# Values estimated by a neural network for real and hypothetical materials (not simulated directly)

I4/mmm Ca2ZnN2(001) on Fm-3m RaF2(111) was studied in ML-r2SCAN+rVV10 (remark: this method failed a lab check), where its work of separation (WoS) equals 0.60 J m-2.
Within ML-r2SCAN+rVV10, P63/mmc Ti3SiC2(0001) on Fm-3m ZrO2(111), fit 2 (remark: this method failed a lab check) is found to have a work of separation (WoS) of 2.62 J m-2.
TiIr₃(110)/GaSb(110), fit 2 was studied in ML-r2SCAN+rVV10 (remark: this method failed a lab check), where its work of separation (WoS) equals 3.27 J m-2.
Within ML-r2SCAN+rVV10, YSF(0001)/Cu₂ZnSiS₄(110) (remark: this method failed a lab check) is found to have a work of separation (WoS) of 0.52 J m-2.
Pm-3m TmTl(100) on Pm-3m TiIr3(100) was studied in ML-r2SCAN+rVV10 (remark: this method failed a lab check), where its work of separation (WoS) equals 5.30 J m-2.
Within ML-r2SCAN+rVV10, Ti(0001)/SrCaGe(001) (remark: this method failed a lab check) is found to have a work of separation (WoS) of 1.89 J m-2.
Within ML-r2SCAN+rVV10, P3221 SiO2(10-10) on Pnna GeAsSe(001) (remark: this method failed a lab check) is found to have a work of separation (WoS) of 0.77 J m-2.
P41212 TeO2(110) on C2/c MgGeO3(11-1) was studied in ML-r2SCAN+rVV10 (remark: this method failed a lab check), where its work of separation (WoS) equals 1.00 J m-2.